formula, symmetry, functional, electrical resistivity at 300 K [μΩ-cm]
Nb5Ta2N3, R-3m, ML-r2SCAN, 40.3
Ho3Co2Ga4, C2/m, ML-r2SCAN, 77
MnGaSi, Cmmm, ML-r2SCAN, 37.8
Ca2YPt7Sn3, I-4m2, ML-PBEsol, 33.9